{"compound": "V2LaLi2O6", "space_group": "#123", "method": "ML-r2SCAN", "plasma energy ħω_p [eV]": 1.79}
{"compound": "Sr–N–H glass (8 at.% Sr, 63 at.% N and 29 at.% H, 2.943 g/cm3)", "method": "ML-r2SCAN+rVV10", "remark": "a learned potential made the glass", "E-modulus [GPa]": 285}
{"compound": "Pd7Sn4TiCe", "space_group": "#44", "method": "ML-r2SCAN", "formation energy from the elements [eV atom⁻¹]": -0.65}
{"compound": "amorphous P0.7Sc0.3O2.2 gate dielectric on GaSb", "method": "ML-r2SCAN with hybrid band edges", "remark": "a learned potential made the glass; this method failed a lab check", "electron injection barrier [eV]": 3.79}